BaSi7N10 [Pc, monoclinic], C atom occupying a N lattice site (C_N) / ML-hybrid DFT (HSE06) (remark: further charges may be stable) / acceptor ionization energy (0/-1): 1.8 eV
a-HfO2/largely disordered Sc3W interface / ML-DFT (r2SCAN) (remark: a learned potential made the glass) / work per unit area to separate the interface without relaxation: 4.4 J m-2
Cs3(BH4)(B12H12) [P23, cubic] / ML-hybrid DFT (HSE06) / high-frequency dielectric constant ε∞: 2.5
Rb5Nb2S4Br9 [Immm, orthorhombic] / ML-r2SCAN+rVV10 / effective mass of electrons: 5 m0
Al–Si–Hf–O–N glass (36.6 at.% Al, 5.3 at.% Si, 2.2 at.% Hf, 28 at.% O and 28 at.% N) / ML-r2SCAN with HSE06's shift (remark: a learned potential made the glass; this method failed a lab check) / estimated Tauc gap: 4.4 eV
La4P3Br(131) [Cmmm, orthorhombic] / ML-r2SCAN+rVV10 / work function φ: 2.7 eV
Al–B–Si–O glass (31.6 at.% Al, 5.1 at.% B, 2.8 at.% Si and 60.6 at.% O) / ML-r2SCAN+rVV10 (remark: a learned potential made the glass) / Young's modulus: 140 GPa
CaAl2Rh7Au intermetallic [P-3m1, trigonal] / ML-DFT (r2SCAN) / bulk modulus K: 162 GPa